# ML estimates (not first-principles results)

CdC4N2H4Cl2 (space group C2/m, monoclinic), nitrogen vacancy (V_N); ML-r²SCAN+rVV10 with HSE06 band edges (remark: further charges may be stable); transition level above valence band (0/-1) 2.68 eV
Cd2(WO4)(OH)2 (space group C2/c), N on O's site; ML-r²SCAN with HSE06 band edges (remark: further charges may be stable); transition level above valence band (0/-1) 1.94 eV
Bi2F2O9Rb2Se3 (space group Cm, monoclinic), substitutional nitrogen impurity at the oxygen site (N_O); ML-DFT-HSE06 (remark: further charges may be stable); transition level above valence band (0/-1) 1.47 eV
low-temperature Ge3Ru2, substitutional rhodium impurity at the germanium site (Rh_Ge); ML-r²SCAN with HSE06 band edges (remark: further charges may be stable); transition level above valence band (0/-1) 0.30 eV
MgO5Zr2 (space group Cmcm, orthorhombic), oxygen vacancy (V_O); ML-r²SCAN with HSE06 band edges (remark: further charges may be stable); transition level above valence band (0/-1) 5.43 eV
double perovskite Cl6Cs2ErNa, substitutional technetium impurity at the sodium site (Tc_Na); ML-DFT-HSE06 (remark: further charges may be stable; 4f levels left out); transition level above valence band (0/-1) 5.92 eV
GeO2 (space group Pca21), N on O's site; ML-DFT-HSE06 (remark: further charges may be stable); transition level above valence band (0/-1) 3.12 eV
CaMgP2Sr (space group Cmc21, orthorhombic), substitutional lithium impurity at the magnesium site (Li_Mg); ML-DFT-HSE06 (remark: further charges may be stable); transition level above valence band (0/-1) 0.06 eV
CN2Zn (space group I-42d, tetragonal), substitutional scandium impurity at the zinc site (Sc_Zn); ML-r²SCAN with HSE06 band edges (remark: further charges may be stable); transition level above valence band (0/-1) 3.73 eV
Bi2Al4O9 (space group Pbam), Ge on Bi's site; ML-r²SCAN with HSE06 band edges (remark: further charges may be stable); transition level above valence band (0/-1) 2.12 eV
Cu6S8SnW (space group F-43m, cubic), substitutional tantalum impurity at the tin site (Ta_Sn); ML-r²SCAN with HSE06 band edges (remark: further charges may be stable); transition level above valence band (0/-1) 1.66 eV
Be3C4In8MgN16 (space group C2/c, monoclinic), nitrogen vacancy (V_N); ML-r²SCAN with HSE06 band edges (remark: further charges may be stable); transition level above valence band (0/-1) 2.22 eV
AuS3SrY (space group Cmcm, orthorhombic), yttrium vacancy (V_Y); ML-r²SCAN with HSE06 band edges (remark: further charges may be stable); transition level above valence band (0/-1) 0.32 eV
InO6RhSr3 (space group R-3c, rhombohedral), substitutional carbon impurity at the oxygen site (C_O); ML-r²SCAN with HSE06 band edges (remark: further charges may be stable); transition level above valence band (0/-1) 2.04 eV
NaAgAl2S4 (space group Pc), Ca on Na's site; ML-r²SCAN with HSE06 band edges (remark: further charges may be stable); transition level above valence band (0/-1) 3.60 eV
GaGeTe (space group R-3m, rhombohedral), substitutional ruthenium impurity at the tellurium site (Ru_Te); ML-r²SCAN+rVV10 with HSE06 band edges (remark: further charges may be stable); transition level above valence band (0/-1) 0.17 eV
AgAlGeS4 (space group I-4, tetragonal), silver vacancy (V_Ag); ML-r²SCAN with HSE06 band edges (remark: further charges may be stable); transition level above valence band (0/-1) 0.50 eV
Ba4Hf3O10 (space group I4/mmm, tetragonal), substitutional zinc impurity at the hafnium site (Zn_Hf); ML-r²SCAN with HSE06 band edges (remark: further charges may be stable); transition level above valence band (0/-1) 1.00 eV
Al4Ca6Ga2P12Sr3 (space group C2/c, monoclinic), aluminum antisite on the phosphorus site (Al_P); ML-r²SCAN+rVV10 with HSE06 band edges (remark: further charges may be stable); transition level above valence band (0/-1) 0.77 eV
BiFO (space group P4/nmm, tetragonal), fluorine vacancy (V_F); ML-r²SCAN+rVV10 with HSE06 band edges (remark: further charges may be stable); transition level above valence band (0/-1) 3.78 eV
Sr4N2Te (space group Cmcm), As on Sr's site; ML-r²SCAN+rVV10 with HSE06 band edges (remark: further charges may be stable); transition level above valence band (0/-1) 1.26 eV
AlCsGe2O6 (space group C2/c, monoclinic), substitutional magnesium impurity at the aluminum site (Mg_Al); ML-r²SCAN with HSE06 band edges (remark: further charges may be stable); transition level above valence band (0/-1) 1.92 eV
Hf2N2S (space group Immm), Al on Hf's site; ML-DFT-HSE06 (remark: further charges may be stable); transition level above valence band (0/-1) 0.15 eV
BC6Si (space group P-1, triclinic), substitutional beryllium impurity at the silicon site (Be_Si); ML-DFT-HSE06 (remark: further charges may be stable); transition level above valence band (0/-1) 0.41 eV